{"formula": "Cr1 Rb2 Se3", "sg": "No. 15", "xc": "ML-r²SCAN", "electronic contribution to the dielectric constant": 6.63}
{"formula": "Cu1 Ga1 Mg2 Te4", "sg": "No. 14", "xc": "ML-HSE", "electronic contribution to the dielectric constant": 6.62}
{"formula": "MnPdF5·2H2O", "sg": "No. 74", "xc": "ML-r2SCAN+U and HSE06", "electronic contribution to the dielectric constant": 2.62}
{"formula": "Bi1 O3 S3 Tb3", "sg": "No. 2", "xc": "ML-r2SCANh", "electronic contribution to the dielectric constant": 6.40}
{"formula": "Be4BPS4", "sg": "Pmn21", "xc": "ML-HSE", "electronic contribution to the dielectric constant": 5.58}
{"formula": "O48 Po1 Sr16 Ti15", "sg": "No. 148", "xc": "ML-HSE", "electronic contribution to the dielectric constant": 5.12}
{"formula": "Ni2NbGaO6", "sg": "Pnma", "xc": "ML-HSE", "electronic contribution to the dielectric constant": 4.62}
{"formula": "As4 Fe1 Mg1 Mo2 O15", "sg": "No. 15", "xc": "ML-r2SCAN+U and HSE06", "electronic contribution to the dielectric constant": 3.70}
{"formula": "Ca1 O17 Sn4 Te2 Th2", "sg": "No. 2", "xc": "ML-HSE", "electronic contribution to the dielectric constant": 4.12}
{"formula": "As2 Fe1 O8 Te1", "sg": "No. 2", "xc": "ML-HSE", "electronic contribution to the dielectric constant": 3.59}
{"formula": "CaSb2B2O8", "sg": "C2", "xc": "ML-PBEsol+U, on the structure from r2SCAN+rVV10", "electronic contribution to the dielectric constant": 4.02}
{"formula": "Ag1 O10 Sc1 W2 Y1", "sg": "No. 2", "xc": "ML-HSE", "electronic contribution to the dielectric constant": 5.04}
{"formula": "La7 O12 Sc1", "sg": "No. 15", "xc": "ML-HSE", "electronic contribution to the dielectric constant": 3.82}
{"formula": "ordered CdTe0.75S0.25", "sg": "No. 31", "xc": "ML-HSEsol", "electronic contribution to the dielectric constant": 6.56}
{"formula": "C11H8Br3O7Re", "sg": "No. 2", "xc": "ML-HSE", "electronic contribution to the dielectric constant": 3.10}
{"formula": "Cs3 O4 Sb1", "sg": "No. 1", "xc": "ML-r2SCANh", "electronic contribution to the dielectric constant": 2.77}